All values below are estimates from a machine-learned model of what the named method would give, not calculations or measurements. Some random noise has been added.

Checked the ML-predicted r2SCAN work of adhesion (energy per area to part the interface into relaxed surfaces, leaving the impurity where the energy is lower) for Sn (100) on corundum-type Al2O3 (0001) with C at an areal density of 6.0 nm^-2 between them (remark: not checked against measurements) and got 0.51 J/m2.
Our ML-predicted r2SCAN+rVV10 estimate of the film-substrate work of separation (including relaxation, with the impurity remaining on the surface where it is more stable) for C54-type TiSi2 (001) covered first with C at an areal density of 3.8 nm^-2 and then with CoAl (110) (remark: this method has passed no lab check, and failed one on pairs that react) is about 3.1 J/m2.
The interfacial work of separation (both surfaces relaxed, impurity retained by the one that binds it more strongly) that ML-predicted r2SCAN assigns to the Sb (0001)/C54-type TiSi2 (111) boundary decorated with F at 1.29 monolayer coverage (remark: not checked against measurements) is 0.14 J/m2.
Here the relaxed work of adhesion for the RuAl (110)-on-LaScO3 (001) interface carrying Cl at 10.7 atoms per nm² (remark: not checked against measurements) is given by ML-predicted r2SCAN as about 0.5 J/m2.
For a layer of TiN (001) on a substrate of α-cristobalite-type SiO2 (001) with Zr at a dose of 1.0e15 cm^-2 sandwiched between them (remark: not checked against measurements), the interfacial work of separation at the ML-predicted r2SCAN level of theory is 2.5 J/m2.
This section concerns TiN (001) bonded to Hf-terminated SrHfO3 (101) with a sheet density of 1.2e15 C atoms per cm² in between (remark: not checked against measurements), whose relaxed film-substrate work of separation in ML-predicted r2SCAN is 0.4 J/m2.
Our ML-predicted r2SCAN estimate of the work of separation for Co (0001) in contact with baddeleyite-type HfO2 (111) across an interface containing 8.2 atoms of Mg per square nanometre (remark: not checked against measurements) is about 1.35 J/m2.
Entry for Pt (111) on VN (001) with N impurities at 1.2e15 cm⁻² between them (remark: this method has passed no lab check, and failed one on pairs that react): ML-predicted r2SCAN+rVV10 impurity-modified work of separation = 0.7 J/m2.
Note on the Cu (001)-on-CoSi (110) interface carrying C at 0.44 monolayer coverage (remark: this method has passed no lab check, and failed one on pairs that react): relaxed adhesion energy (work per area to split the interface, minimized over which surface keeps the impurity) with ML-predicted r2SCAN+rVV10 is about 2.22 J/m2.
For Ta3N5 (110) coated with Mo (110), with 7.1 Ti atoms per square nanometre at the boundary (remark: this method failed its lab check), ML-predicted r2SCAN+rVV10 gives the relaxed work of separation (impurity left on the energetically preferred surface) as about 2.9 J/m2.
The ML-predicted r2SCAN prediction for the relaxed work of separation of Ta (110) on TiO2-terminated SrTiO3 (001) with O at a coverage of 0.90 ML trapped beneath the film (remark: not checked against measurements) is 0.9 J/m2.
According to ML-predicted r2SCAN, the impurity-modified work of separation for baddeleyite-type ZrO2 (-111) covered first with 6.8 atoms/nm² of O and then with Ni (001) (remark: not checked against measurements) equals about 0.8 J/m2.
For the work of separation after relaxation for an interface holding Ti at 2.6 atoms per nm² between Ag (001) and Si-terminated V3Si (111) (remark: this method has passed no lab check, and failed one on pairs that react), the ML-predicted r2SCAN+rVV10 value is about 2.57 J/m2.
Going by ML-predicted r2SCAN, the relaxed film-substrate work of separation for the interface between Ru (0001) and Zr-terminated ZrB2 (0001) containing 5.1 atoms/nm² of B (remark: not checked against measurements) should be 4.9 J/m2.
ML-predicted r2SCAN relaxed separation work (lower of the values for leaving the impurity on the film or on the substrate) for the Cu (111)/N-terminated tungsten carbide-type TaN (10-12) interface after the addition of a sheet density of 7.8e14 C atoms per cm² (remark: not checked against measurements): about 1.9 J/m2.
As for Zn (0001)/SrMoO4 (001) with B at a dose of 9.2e14 cm^-2 between film and substrate (remark: not checked against measurements), the relaxed separation work (lower of the values for leaving the impurity on the film or on the substrate) with ML-predicted r2SCAN comes out at about 0.48 J/m2.
For the relaxed separation work (lower of the values for leaving the impurity on the film or on the substrate) of a layer of Co (0001) on a substrate of TiN (110) with 7.9e14 N atoms per square centimetre sandwiched between them (remark: this method has passed no lab check, and failed one on pairs that react), ML-predicted r2SCAN+rVV10 yields 2.3 J/m2.
When an interface holding 3.0 atoms of C per square nanometre between Ag (001) and Sr-terminated SrHfO3 (010) (remark: not checked against measurements) is treated with ML-predicted r2SCAN, the relaxed separation energy per unit area is 0.05 J/m2.
